Estimates from a network trained on simulations for known or invented materials (not calculations):

| compound | theory | remark | Young's modulus (Y) [GPa] |
|---|---|---|---|
| amorphous Si$_{0.68}$Bi$_{0.32}$O$_{0.616}$N$_{0.816}$ | ML-r²SCAN+rVV10 | a learned potential made the glass | 113 |